# Machine-learning estimates for possibly hypothetical materials

When Co4NiZr5 (No. 123) is calculated with ML-r2SCAN meta-GGA, the heat of formation is -0.30 eV/atom.
We ran ML-r2SCAN+rVV10 with HSE06 band edges on the platinum (111)–calcium zirconate (001) interface and found that its ΦBn is 2.64 eV.
When N on O's site in C15H18O2 (P-1) is calculated with ML-DD-RSH-CAM (remark: further charges may be stable), the (+/0) CTL above the VBM is 1.04 eV.
We ran ML-r2SCAN+rVV10 on amorphous magnesium yttrium titanium oxide (Mg0.77Y0.15Ti0.08O1.155) (remark: a learned potential made the glass) and found that its dens. is 3.50 g cm⁻³.